Formula; Functional; Remark; Formation energy E_f [eV per atom]
magnesium silicon oxynitride glass (Mg0.71Si0.29O0.714N0.384); ML-DFT-r2SCAN; a learned potential made the glass; -2.2